Machine-learning estimates, not calculations

| Compound | Space group | System | Functional | Remark | Result |
|---|---|---|---|---|---|
| wurtzite gallium nitride | P63mc | diffusion of interstitial niobium, q=+3 | estimated r2SCAN meta-GGA | - | migration barrier 1.65 eV |
| 4H-silicon carbide | P63mc | defect pair of iodine at the silicon position and antimony at the silicon position | surrogate HSE06 hybrid DFT | - | Eb ((I(Si)-Sb(Si)) (q = +2) formed from I(Si) (q = +1) + Sb(Si) (q = +1), energy cost of separating the pair) -0.32 eV |
| zinc-blende ZnS | F-43m | defect pair of boron at the zinc position and the sulfur vacancy | estimated HSE06 hybrid DFT | shallow levels aren't counted | E(+3/+1) - E_VBM 1.27 eV |
| anatase titanium dioxide | I41/amd | defect pair of arsenic at the oxygen position and the oxygen vacancy | ML-predicted HSE06 hybrid DFT | shallow levels aren't counted | E(+8/+7) - E_VBM 0.74 eV |
| tetragonal SrTiO3 | I4/mcm | Fe on Ti's site next to Li on Ti's site | estimated HSE06 hybrid DFT | - | Eb ((Fe(Ti)-Li(Ti)) (q = +1) formed from Fe(Ti) (q = +1) + Li(Ti) (q = -1) + h⁺, energy cost of separating the pair) 0.4 eV |
| zinc-blende GaAs | F-43m | Ba on Ga's site next to a vacancy of Ga | estimated HSE06 hybrid DFT | - | Eb ((Ba(Ga)-V(Ga)) (q = -1) formed from Ba(Ga) (q = 0) + V(Ga) (q = -1), energy cost of separating the pair) 1.44 eV |
| polar orthorhombic hafnium oxide | Pca21 | diffusion of the Be(Hf)-V(Hf) complex, q=-6 | ML-HSE06 hybrid DFT | - | migration barrier 1.98 eV |
| HfZrO4 | Pc | In on Zr's site next to La on Hf's site, an ordered alloy | estimated HSE06 hybrid DFT | - | Eb (neutral pair from neutral constituents, energy cost of separating the pair) 0.9 eV |
| magnesium oxide | Fm-3m | defect pair of indium at the magnesium position and nitrogen at the oxygen position | ML-HSE06 hybrid DFT | shallow levels aren't counted | E(+1/0) - E_VBM 1.6 eV |
| rhombohedral lanthanum aluminate | R-3c | diffusion of interstitial tin, q=+4 | ML-predicted r2SCAN meta-GGA | - | migration barrier 2.16 eV |
| zinc-blende cadmium telluride | F-43m | defect pair of silicon at the cadmium position and a lithium interstitial defect | ML-predicted HSE06 hybrid DFT | - | Eb (neutral pair from neutral constituents, energy cost of separating the pair) 0.26 eV |
| zinc-blende gallium phosphide | F-43m | diffusion of the Ba(Ga)-V(Ga) complex, q=-4 | surrogate HSE06 hybrid DFT | - | migration barrier 2.53 eV |
| tetragonal zirconia | P42/nmc | diffusion of the N(O)-V(O) complex, q=+1 | estimated r2SCAN meta-GGA | - | migration barrier 1.16 eV |
| BN | F-43m | Ba on B's site next to interstitial Na | surrogate HSE06 hybrid DFT | shallow levels aren't counted | E(+2/+1) - E_VBM 0.59 eV |
| sinoite (disilicon dinitride oxide) | - | defect pair of germanium at the silicon position and phosphorus at the nitrogen position | ML-HSE06 hybrid DFT | - | Eb (neutral pair from neutral constituents, energy cost of separating the pair) 0.45 eV |
| hafnon (hafnium silicate) | - | defect pair of lanthanum at the hafnium position and zinc at the hafnium position | surrogate HSE06 hybrid DFT | shallow levels aren't counted | E(-1/-2) - E_VBM 1.47 eV |
| bixbyite In2O3 | Ia-3 | K on In's site next to interstitial Be | ML-HSE06 hybrid DFT | - | Eb ((K(In)-Be(i)) (q = 0) formed from K(In) (q = -2) + Be(i) (q = +2), energy cost of separating the pair) 2.14 eV |
| C | Fd-3m | interstitial H next to interstitial vanadium (V, which isn't a vacancy) | ML-estimated HSE06 hybrid DFT | - | Eb ((H(i)-vanadium(i)) (q = 0) formed from H(i) (q = 0) + vanadium(i) (q = 0), energy cost of separating the pair) 3.4 eV |
| NiSi2 | Fm-3m | As migration by the vacancy mechanism, fluorite-type, on Ni's site, paired with a vacancy of Ni | estimated r2SCAN meta-GGA | - | migration barrier 2.97 eV |
| cubic indium phosphide | F-43m | defect pair of chlorine at the phosphorus position and potassium at the indium position | surrogate HSE06 hybrid DFT | - | Eb (Fermi energy at mid-gap, energy cost of separating the pair) 1.99 eV |
| quartz (silica) | P3221 | defect pair of barium at the silicon position and a chromium interstitial defect | estimated HSE06 hybrid DFT | - | Eb ((Ba(Si)-Cr(i)) (q = +1) formed from Ba(Si) (q = 0) + Cr(i) (q = +1), energy cost of separating the pair) 3.92 eV |
| theta-alumina | - | defect pair of germanium at the aluminum position and lithium at the aluminum position | surrogate HSE06 hybrid DFT | - | Eb ((Ge(Al)-Li(Al)) (q = 0) formed from Ge(Al) (q = +1) + Li(Al) (q = -1), energy cost of separating the pair) 0.68 eV |
| diamond cubic silicon | Fd-3m | defect pair of substitutional aluminum and substitutional titanium | estimated HSE06 hybrid DFT | - | Eb ((Al(Si)-Ti(Si)) (q = -1) formed from Al(Si) (q = -1) + Ti(Si) (q = 0), energy cost of separating the pair) 0.03 eV |
| wurtzite aluminum nitride | - | defect pair of iron at the aluminum position and an oxygen interstitial defect | ML-HSE06 hybrid DFT | shallow levels aren't counted | E(+1/0) - E_VBM 0.67 eV |
| tetragonal tin monoxide | P4/nmm | diffusion of interstitial indium, q=+3 | surrogate r2SCAN meta-GGA | - | migration barrier 0.8 eV |
| β-silicon nitride | - | defect pair of carbon at the nitrogen position and carbon at the silicon position | ML-HSE06 hybrid DFT | - | Eb ((C(N)-C(Si)) (q = +2) formed from C(N) (q = +1) + C(Si) (q = +1), energy cost of separating the pair) 2.22 eV |
| diamond-cubic Ge | Fd-3m | Te on Ge's site next to interstitial Li | ML-estimated HSE06 hybrid DFT | shallow levels aren't counted | E(+3/+1) - E_VBM 0.44 eV |
| rutile germanium dioxide | - | defect pair of a beryllium interstitial defect and a beryllium interstitial defect | ML-predicted HSE06 hybrid DFT | - | Eb ((Be(i)-Be(i)) (q = +2) formed from Be(i) (q = +2) + Be(i) (q = +2) + 2 e⁻, energy cost of separating the pair) -0.02 eV |
| molybdenite (molybdenum disulfide) | P63/mmc | defect pair of a hydrogen interstitial defect and a vanadium interstitial defect | surrogate HSE06 hybrid DFT | shallow levels aren't counted | E(+1/0) - E_VBM 1.05 eV |
| ZrSiO4 | I41/amd | Ta migration by the interstitial mechanism, zircon-type, charge +2 | estimated r2SCAN meta-GGA | - | migration barrier 1.33 eV |
| β-gallium oxide | C2/m | diffusion of interstitial nitrogen, q=+5 | ML-predicted HSE06 hybrid DFT | - | migration barrier 1.7 eV |